* amorphous As21Ag13Fe66: ML-r2SCAN+rVV10 (remark: a learned potential made the glass) formation energy 0.1 eV/atom
* amorphous CoAlP (atomic ratio Co:Al:P = 52:19:29): ML-r²SCAN (remark: a learned potential made the glass) formation energy -0.3 eV/atom
* amorphous Cu46Ba25Hf15Si14 oxynitride with 48% N: ML-r2SCAN+rVV10 (remark: a learned potential made the glass) formation energy -1.7 eV/atom
* amorphous CoFeP (atomic ratio Co:Fe:P = 77:6:17): ML-r²SCAN (remark: a learned potential made the glass) formation energy -0.1 eV/atom
* amorphous SiN$_{0.299}$ (ρ = 2.615 g/cm³): ML-r2SCAN+rVV10 (remark: a learned potential made the glass) formation energy -0.2 eV/atom
* amorphous Si$_{19.9}$Ga$_{9}$Ca$_{7.4}$B$_{2.7}$O$_{53.7}$N$_{7.3}$: ML-r2SCAN+rVV10 (remark: a learned potential made the glass) formation energy -2.6 eV/atom
* amorphous Bi49Na31B20 oxide: ML-r2SCAN+rVV10 (remark: a learned potential made the glass) formation energy -1.7 eV/atom
* amorphous Fe63P19Co12Ni6: ML-r²SCAN (remark: a learned potential made the glass) formation energy -0.1 eV/atom
* amorphous Si$_{25.4}$Zr$_{9.9}$Y$_{1.5}$O$_{44.3}$N$_{19}$: ML-r2SCAN+rVV10 (remark: a learned potential made the glass) formation energy -2.5 eV/atom
* amorphous Hf$_{20.5}$Ta$_{14.3}$O$_{42.4}$N$_{22.8}$: ML-r2SCAN+rVV10 (remark: a learned potential made the glass) formation energy -2.7 eV/atom
* amorphous Fe42Al27Zn19Si12 oxide: ML-r2SCAN+rVV10 (remark: a learned potential made the glass) formation energy -2.5 eV/atom
* amorphous AsSbSeS (atomic ratio As:Sb:Se:S = 46:26:25:3): ML-r2SCAN+rVV10 (remark: a learned potential made the glass) formation energy 0.0 eV/atom
* amorphous MoTiZr (atomic ratio Mo:Ti:Zr = 75:19:6): ML-r²SCAN (remark: a learned potential made the glass) formation energy 0.2 eV/atom
* amorphous ZrSeS (atomic ratio Zr:Se:S = 30:41:29): ML-r2SCAN+rVV10 (remark: a learned potential made the glass) formation energy -1.3 eV/atom
* amorphous Zr$_{14.4}$Hf$_{13.7}$Al$_{6.2}$O$_{65.6}$: ML-r2SCAN+rVV10 (remark: a learned potential made the glass) formation energy -3.6 eV/atom
* amorphous FeHfCa (atomic ratio Fe:Hf:Ca = 79:13:8): ML-r²SCAN (remark: a learned potential made the glass) formation energy 0.1 eV/atom
* amorphous FeP (atomic ratio Fe:P = 73:27): ML-r²SCAN (remark: a learned potential made the glass) formation energy -0.2 eV/atom
* amorphous W59Al23Hf18 oxide: ML-r2SCAN+rVV10 (remark: a learned potential made the glass) formation energy -2.6 eV/atom
* amorphous P29Se71: ML-r2SCAN+rVV10 (remark: a learned potential made the glass) formation energy 0.0 eV/atom
* amorphous La53Hf24Y23 oxynitride with 25% N: ML-r2SCAN+rVV10 (remark: a learned potential made the glass) formation energy -3.2 eV/atom
* amorphous W$_{22.2}$Al$_{4.5}$O$_{73.3}$: ML-r2SCAN+rVV10 (remark: a learned potential made the glass) formation energy -2.3 eV/atom
* amorphous GeSbSe (atomic ratio Ge:Sb:Se = 10:11:79): ML-r2SCAN+rVV10 (remark: a learned potential made the glass) formation energy -0.1 eV/atom
* amorphous W$_{18.9}$Si$_{8.1}$O$_{73}$: ML-r2SCAN+rVV10 (remark: a learned potential made the glass) formation energy -2.4 eV/atom
* amorphous Hf$_{14}$La$_{12.5}$Al$_{8.9}$Si$_{1.5}$O$_{63.1}$: ML-r2SCAN+rVV10 (remark: a learned potential made the glass) formation energy -3.6 eV/atom